Task: estimate the ML-r2SCAN+rVV10 result for Fm-3m Co2MnAl(110) on Pm-3m SrTiO3(110) (remark: this method failed a lab check).
Answer: W_sep 1.5 J/m2

Q: What does ML-DFT-r2SCAN give for Hf₂AgN (hafnium silver nitride) [Cmcm, orthorhombic]?
A: The predicted bandgap energy is 0.0 eV.

Task: estimate the ML-DFT-r2SCAN result for Ba3Cu9Zn2 [Immm].
Answer: elastic shear modulus 18 GPa

Q: What does ML-HSE06 + SOC give for AlAs0.9375P0.0625/Al0.25Ga0.75As0.0625P0.9375 on GaAs(001) (remark: this method failed a lab check)?
A: The conduction band step from AlAs₀.₉₃₇₅P₀.₀₆₂₅ to Al₀.₂₅Ga₀.₇₅As₀.₀₆₂₅P₀.₉₃₇₅ is -0.1 eV.

Task: estimate the ML-DFT-r2SCAN result for a neutral N vacancy in Sc7MoN8 [Cmmm] (N-rich).
Answer: formation energy 2.8 eV

Q: What does ML-r2SCAN+U give for Lu₂VO₅ (lutetium vanadium oxide) [I-4, tetragonal]?
A: The predicted bandgap energy is 1.0 eV.

Task: estimate the ML-DFT-HSE06 result for Ho(SeO₃)F [Pnma, orthorhombic] (remark: 4f levels left out).
Answer: predicted bandgap energy 6.2 eV

Q: What does ML-DFT-HSE06 give for the (110) surface of Sr2MnN3 [P-1] (from the bulk band edges)?
A: The IP is 2.3 eV.

Task: estimate the ML-r2SCAN+rVV10 result for amorphous Al55Si41B4 oxide (remark: a learned potential made the glass).
Answer: E_form -3.0 eV atom⁻¹

Q: What does ML-DFT-r2SCAN give for FrRbS [P-62m]?
A: The average electron effective mass is 0.3 m0.

Task: estimate the ML-r2SCAN+rVV10 result for a (102)-oriented surface of Ag₃Zn₂AuGe₂Te₈ [P-4, tetragonal].
Answer: surface formation energy 0.4 J/m2

Q: What does ML-DFT-r2SCAN give for amorphous Si81B12W7 (remark: a learned potential made the glass)?
A: The material density is 4.6 g cm⁻³.

Q: What does ML-DFT-r2SCAN give for Mg₁₀CoPt₃ intermetallic [P-62m, hexagonal]?
A: The direction-averaged coefficient of linear thermal expansion (CLTE) at 300 K is 15 ppm/°C.

Task: estimate the ML-DFT-r2SCAN result for the (02-21) surface of CsHg2AlSe4 [P3121].
Answer: surface formation energy 0.2 J/m2

Q: What does ML-DFT-r2SCAN give for YGa₂Ag intermetallic [P4/mmm, tetragonal]?
A: The bulk elastic modulus is 78 GPa.

Q: What does ML-DFT-r2SCAN give for Pt2AuAl4 [C2/m]?
A: The elastic shear modulus is 50 GPa.

Task: estimate the ML-r2SCAN+U result for Cu2As2O7 [C2/c].
Answer: elastic shear modulus 37 GPa

Q: What does ML-r2SCAN with HSE06 band edges give for Zr₃Si₂ in contact with AlGaN₂(000-1) (remark: this method failed a lab check)?
A: The n-SBH is 1.7 eV.

Task: estimate the ML-r2SCAN+rVV10 with HSE06 band edges result for a S dopant on a Se site in Au₃PSe₄ [P-3m1, trigonal] (in the growth that favours it most) (remark: further charges may be stable).
Answer: defect formation energy with E_F halfway between the VBM and CBM 0.0 eV

Task: estimate the ML-r2SCAN+D3 result for Si₁₅As₂₄Se₆₁ glass (at.%) (remark: a learned potential made the glass).
Answer: predicted E_g (without band tails) 2.0 eV

Task: estimate the ML-r2SCAN with HSE06 band edges result for PdTe in contact with GaAs(001) (remark: this method failed a lab check).
Answer: n-SBH 0.9 eV

Q: What does ML-DFT-r2SCAN give for NaAlO₂ (sodium aluminum oxide) [Cm, monoclinic]?
A: The effective mass (holes) is 3 m0.

Task: estimate the ML-r2SCAN+rVV10 result for Y₄Bi₂AsS [P2/m, monoclinic].
Answer: bulk elastic modulus 73 GPa

Task: estimate the ML-r2SCAN+rVV10 result for HfO₂–SiO₂–Al₂O₃ glass (64.6 mol% HfO₂, 31.2 mol% SiO₂, 4.2 mol% Al₂O₃) (remark: a learned potential made the glass).
Answer: material density 6.8 g cm⁻³